Estimated by a model fitted to DFT

## cubic VN(100)/orthorhombic Ta5B6(010) interface
ML-estimated r²SCAN+rVV10 results
work of separation: 2.49 J/m²

## tetragonal Ir3Si(001)/tetragonal Gd2BiO2(101) interface
ML-estimated r²SCAN+rVV10 results
work of separation: 2.44 J/m²

## cubic Pd3Sn(110)/trigonal La2O3(01-11) interface
ML-estimated r²SCAN+rVV10 results
remark: this method failed a lab check: work of separation
work of separation: 1.17 J/m²

## Pm-3m PdCu3(100) on Fm-3m ZrB12(100)
ML-estimated r²SCAN+rVV10 results
work of separation: 3.8 J/m²

## hexagonal Ti2GaC(0001)/cubic Ge(111) interface
ML-estimated r²SCAN+rVV10 results
remark: this method failed a lab check: work of separation
work of separation: 3.4 J/m²

## trigonal Tm2O2S(0001)/trigonal MgBe2N2(0001) interface
ML-estimated r²SCAN+rVV10 results
work of separation: 1.12 J/m²

## cubic YPd3(111)/cubic ZnGa2O4(111) interface
ML-estimated r²SCAN+rVV10 results
remark: this method failed a lab check: work of separation
work of separation: 3.04 J/m²

## hexagonal Cr2AlC(10-10)/tetragonal BaHfN2(001) interface
ML-estimated r²SCAN+rVV10 results
remark: this method failed a lab check: work of separation
work of separation: 1.1 J/m²

## Fm-3m CdF2(111) on P-3m1 SnSe2(0001)
ML-estimated r²SCAN+rVV10 results
work of separation: 0.37 J/m²

## trigonal Ag2F(10-10)/orthorhombic LaRh(010) interface
ML-estimated r²SCAN+rVV10 results
work of separation: 2.52 J/m²

## cubic HoRh(110)/cubic TiCoSb(110) interface
ML-estimated r²SCAN+rVV10 results
remark: this method failed a lab check: work of separation
work of separation: 2.89 J/m²

## tetragonal TiAl(101)/hexagonal ScB2(0001) interface
ML-estimated r²SCAN+rVV10 results
work of separation: 5.61 J/m²

## cubic LaH2(111)/cubic Ti2C(111) interface
ML-estimated r²SCAN+rVV10 results
work of separation: 2.43 J/m²

## rhombohedral Y2C(10-14)/tetragonal TlInTe2(211) interface
ML-estimated r²SCAN+rVV10 results
remark: this method failed a lab check: work of separation
work of separation: 1.67 J/m²

## P63/mmc Ru(0001) on Pnma BaBr2(100)
ML-estimated r²SCAN+rVV10 results
remark: this method failed a lab check: work of separation
work of separation: 0.85 J/m²

## cubic RuAl(111)/cubic LaNi2(100) interface
ML-estimated r²SCAN+rVV10 results
work of separation: 3.94 J/m²